Machine-learning estimates, not calculations

ZrC(100)/Re(0001) interface; ML-estimated r²SCAN+rVV10; ideal work of separation (W_sep) 3.56 J/m²
Li(110)/BaAgP(0001) interface; ML-estimated r²SCAN+rVV10 (remark: this method failed a lab check: work of separation); ideal work of separation (W_sep) 0.76 J/m²
La(001) deposited on Sn-terminated 211 MAX-type Ti2SnC(0001); ML-estimated r²SCAN+rVV10 (remark: this method has passed no lab check, and failed one on pairs that react); separation work 2.62 J/m²
Pm-3m ThTe(110) on Pnma LaAsTe(001); ML-estimated r²SCAN+rVV10 (remark: this method failed a lab check: work of separation); ideal work of separation (W_sep) 1.12 J/m²
LaRu2(110)/NdCd(110) interface; ML-estimated r²SCAN+rVV10; ideal work of separation (W_sep) 3.15 J/m²
HoMg(100)/NbIr3(110) interface; ML-estimated r²SCAN+rVV10; ideal work of separation (W_sep) 4.81 J/m²
Mg(0001)/CuGaSe2(101) interface; ML-estimated r²SCAN+rVV10 (remark: this method failed a lab check: work of separation); ideal work of separation (W_sep) 0.94 J/m²
Pr2O2Se(0001)/Rb2PbCl6(111) interface; ML-estimated r²SCAN+rVV10; ideal work of separation (W_sep) 1.34 J/m²
cubic La(100)/TiAl(110) interface; ML-estimated r²SCAN+rVV10; ideal work of separation (W_sep) 2.26 J/m²
P63/mmc Ti2AlC(0001) on Immm RbO(001); ML-estimated r²SCAN+rVV10 (remark: this method failed a lab check: work of separation); ideal work of separation (W_sep) 0.3 J/m²
Pm-3m ScPt(110) on P4/mmm TiAlN2(110) [rock salt (100)]; ML-estimated r²SCAN+rVV10; ideal work of separation (W_sep) 1.7 J/m²
Ti3O(0001)/bcc W(111) interface; ML-estimated r²SCAN+rVV10; ideal work of separation (W_sep) 5.16 J/m²
Li(111)/VN(100) interface; ML-estimated r²SCAN+rVV10; ideal work of separation (W_sep) 1.74 J/m²
F-43m ZnS(110) on Pnma La2TiO5(001); ML-estimated r²SCAN+rVV10; ideal work of separation (W_sep) 1.34 J/m²
I41/amd YSi2(001) on P63mc ZnS(10-10); ML-estimated r²SCAN+rVV10 (remark: this method failed a lab check: work of separation); ideal work of separation (W_sep) 0.77 J/m²
Fm-3m PbF2(111) on P42/nmc HfO2(100); ML-estimated r²SCAN+rVV10; ideal work of separation (W_sep) 1.44 J/m²
Pd4Se(100)/Ti2AlN(0001) interface; ML-estimated r²SCAN+rVV10; ideal work of separation (W_sep) 5.39 J/m²
Pt(111) deposited on SiC(110) (zinc blende type); ML-estimated r²SCAN+rVV10 (remark: this method failed its lab check); separation work 4.16 J/m²
I4/mmm SrGa4(112) on P63/mmc Ti(0001); ML-estimated r²SCAN+rVV10; ideal work of separation (W_sep) 2.78 J/m²
NiSb(10-11)/SrHBr(001) interface; ML-estimated r²SCAN+rVV10 (remark: this method failed a lab check: work of separation); ideal work of separation (W_sep) 0.45 J/m²
YCu5(0001)/Zr3O(0001) interface; ML-estimated r²SCAN+rVV10; ideal work of separation (W_sep) 3.62 J/m²
BeS(100)/K2SnCl6(100) interface; ML-estimated r²SCAN+rVV10; ideal work of separation (W_sep) 0.52 J/m²
P42/mnm IrO2(101) on F-43m SiC(100); ML-estimated r²SCAN+rVV10 (remark: this method failed a lab check: work of separation); ideal work of separation (W_sep) 5.38 J/m²
RuO2(110)/Ni(110) interface; ML-estimated r²SCAN+rVV10; ideal work of separation (W_sep) 2.33 J/m²